# Learned estimates of DFT results for possibly hypothetical materials (not calculations)

Calculations on interstitial Ca in CaGe3Pb2Se3S6 [P-1] with ML-HSE06 hybrid DFT (remark: further charges may be stable) yield a transition level ε(0/1−) measured down from the CBM of 0.42 eV. Calculations on BaSr₃S₄ [P4/mmm] with ML-r2SCAN+rVV10 yield a vibrational Helmholtz free energy at 200 K of 3.2 meV per atom.